Estimated by a model fitted to DFT

Task: estimate the ML-estimated r2SCAN+rVV10 result for NaTmS2 (0001) [R-3m] grown on Sr2TiO4 (001) [I4/mmm].
Answer: work of separation 0.6 J/m²

Q: What does ML-estimated r2SCAN+rVV10 give for Pm-3m ErMg(111) on C2/m TaAs2(10-1)?
A: The work of separation is 2.9 J/m².

Task: estimate the ML-estimated r2SCAN+rVV10 result for Fm-3m LaMg3(110) on Cmcm ScGe(010).
Answer: work of separation 1.5 J/m²

Q: What does ML-estimated r2SCAN+rVV10 give for YSi2 (11-20) [P6/mmm] grown on MoP2 (010) [Cmc21]?
A: The work of separation is 1.1 J/m².

Task: estimate the ML-estimated r2SCAN+rVV10 result for Na(110) on Al2O3(11−20) (corundum structure) (remark: this method failed a lab check: a work of adhesion's change between two substrates).
Answer: work of separation 0.9 J/m²

Task: estimate the ML-estimated r2SCAN+rVV10 result for Ni3Se2 (01-12) [R32] grown on Mg2Sn (111) [Fm-3m] (remark: this method failed a lab check: work of separation).
Answer: work of separation 0.7 J/m²

Q: What does ML-estimated r2SCAN+rVV10 give for LaInO3 (100) [Pnma] grown on LiF (100) [Fm-3m]?
A: The work of separation is 0.6 J/m².

Q: What does ML-estimated r2SCAN+rVV10 give for Fm-3m Ag(110) on I-42d CdSnP2(110) (remark: this method failed a lab check: work of separation)?
A: The work of separation is 1.4 J/m².

Task: estimate the ML-estimated r2SCAN+rVV10 result for CoB (001) [Pnma] grown on Si (111) [Fd-3m] (remark: this method failed a lab check: work of separation).
Answer: work of separation 3.5 J/m²

Task: estimate the ML-estimated r2SCAN+rVV10 result for Pd(111) on SnO2-ended BaSnO3(001) (cubic perovskite structure) (remark: this method failed a lab check: a work of adhesion's change between two substrates).
Answer: work of separation 1.9 J/m²

Q: What does ML-estimated r2SCAN+rVV10 give for ScPO4 (110) [I41/amd] grown on Zn2V2O7 (110) [C2/m]?
A: The work of separation is 0.7 J/m².

Q: What does ML-estimated r2SCAN+rVV10 give for Ca2Si (001) [Pnma] grown on K2S3 (100) [Cmc21]?
A: The work of separation is 1.2 J/m².